Estimated by a model fitted to DFT

surrogate r²SCAN+rVV10 gives hexagonal Mg (0001)/perovskite GdGaO₃ (110) (remark: this method failed a lab check: work of separation) an ideal work of separation (W_sep) of 1.19 J/m2.

surrogate r²SCAN+rVV10 gives fcc Co (110)/hexagonal Ti₂GaC (101̄0) an ideal work of separation (W_sep) of 2.47 J/m2.